Estimates, from a fitted model

# ML-estimated band gap [eV]; ML-estimated heat of formation [eV/atom]; ML-estimated volume modulus [GPa]; ML-estimated fusion temperature [K]; ML-estimated shear modulus [GPa]
CsTeCl3 is 2.3, -1.3, 12.5, 630, 7.0
V0.5Hf0.5N0.6O1.4 is 2.1, -2.5, 145, 1800, 59
Rb3AsSe3 is 2.3, -1.1, 14.4, 850, 7.1
copper gallium chromium oxide CuGa0.3Cr0.7O2 is 2.9, -1.7, 164, 1800, 61
Cu1.8Ni0.2O is 2.4, -0.65, 119, 1400, 13.0
Cs4TeHgCl10 is 3.0, -1.6, 12.9, 720, 6.3
LiSr1.88Ca0.12Fe2N3 is 0.77, -0.70, 81, 1400, 41.6
RbH2Ru3O5F2 is 0.9, -1.4, 69, 1100, 32.2
Cu2Li2Ta2Hf2Se9 is 0.64, -1.1, 61, 1400, 29.1
CsYSiS4 is 3.8, -1.7, 25.4, 1400, 14.5
Li3VSi3O10 is 3.3, -2.8, 70, 1300, 43.5
ytterbium rhenium molybdenum oxide YbReMoO8 is 2.8, -2.3, 55, 1300, 28.1
Na3Cu2SbO6 is 2.0, -1.6, 89, 1400, 48.6
strontium indium selenide SrInSe3 is 2.0, -1.3, 37.7, 1200, 18.0
CsPb2Br1.64Cl3.36 is 4.1, -1.4, 16.3, 740, 8.5
CdIn4As4Se0.96O0.04 is 0.49, -0.35, 57, 1200, 24.7